{"compound": "Al₃InZnAs₄O", "space_group": "#160", "system": "temperature: 300", "method": "ML-r2SCAN meta-GGA", "lattice contribution to the thermal conductivity at 300 K (directional average, single isotope per element, r2SCAN + BTE) [W/m-K]": 11}
{"compound": "RbLi2PS4", "space_group": "I-42m", "system": "at 300 K", "method": "ML-r²SCAN+rVV10", "lattice thermal conductivity κ_pure of isotopically pure material [W/m-K]": 2.2}
{"compound": "FeO(OH)", "space_group": "Cmc21", "method": "ML-r²SCAN+rVV10", "lattice contribution to the thermal conductivity at 300 K (directional average, single isotope per element, r2SCAN + BTE) [W/m-K]": 17}
{"compound": "Ag2Zr6O13", "space_group": "C2/m", "system": "at 300 K", "method": "ML-r2SCAN meta-GGA", "lattice thermal conductivity κ_pure of isotopically pure material [W/m-K]": 1.9}